{"formula": "mercury in molybdenum at 450 K", "xc": "ML-r2SCAN meta-GGA", "grain-boundary segregation free energy ΔG_seg [eV]": -1.3}
{"formula": "Mo2N (001)/Bi2Te3 (0001) interface", "xc": "ML-r2SCAN+rVV10 with HSE06 band edges", "remark": "this method failed a lab check", "barrier height Φ_Bn [eV]": -0.8}
{"formula": "a-Ta2O5–Ga2O3–GeO2 (35.6 mol% Ta2O5, 33.9 mol% Ga2O3, 30.5 mol% GeO2)", "xc": "ML-r2SCAN+rVV10", "remark": "a learned potential made the glass", "formation energy relative to the pure elements [eV per atom]": -2.4}
{"formula": "CsBiS2 (010)", "sg": "Cc", "xc": "ML-r2SCAN meta-GGA", "E_vac − E_VBM [eV]": 4.6}
{"formula": "BaY3Ir", "sg": "P2_1/m", "xc": "ML-r2SCAN meta-GGA", "elastic shear modulus [GPa]": 15}
{"formula": "bilayer FeSiS3", "xc": "ML-r2SCAN+rVV10", "remark": "this method failed a lab check", "work of adhesion (W_ad) [J/m2]": 0.27}
{"formula": "Ca3C3Br2", "sg": "Cmc21", "xc": "ML-r2SCAN meta-GGA", "predicted energy gap [eV]": 1.6}
{"formula": "AgAu5Ga2", "sg": "Immm", "xc": "ML-r2SCAN meta-GGA", "elastic shear modulus [GPa]": 20}
{"formula": "ZnCo2Se4", "sg": "Fd-3m", "xc": "ML-HSE06 hybrid DFT", "predicted energy gap [eV]": 1.2}
{"formula": "Mg6Sc4Zn2SnGe3", "sg": "P2/m", "xc": "ML-r2SCAN meta-GGA", "formation energy [eV per atom]": -0.4}
{"formula": "NbIn5Fe", "sg": "P2/m", "xc": "ML-r2SCAN meta-GGA", "formation energy [eV per atom]": 0.0}
{"formula": "P212121 BaSiO3(001) on Cc Cu2GeSe3(010), fit 2", "xc": "ML-r2SCAN+rVV10 with HSE06 band edges", "VBO (BaSiO3 relative to Cu2GeSe3) [eV]": -3.0}
{"formula": "cubic CuI (110)/As2Te3 (201) interface", "xc": "ML-r2SCAN+rVV10 with HSE06 band edges", "VBO (CuI relative to As2Te3) [eV]": 0.1}
{"formula": "LaNiY", "sg": "I41md", "case": "neutral La vacancy, La-rich", "xc": "ML-r2SCAN meta-GGA", "defect formation enthalpy ΔH_f [eV]": 2.1}
{"formula": "Ca3TmNb3S6O6", "sg": "P-1", "xc": "ML-HSE06 hybrid DFT", "remark": "4f levels left out", "predicted energy gap [eV]": 2.5}
{"formula": "BaMg2P2 (10-11)", "sg": "P-3m1", "case": "from the bulk band edges", "xc": "ML-HSE06 hybrid DFT", "E_vac − E_VBM [eV]": 3.9}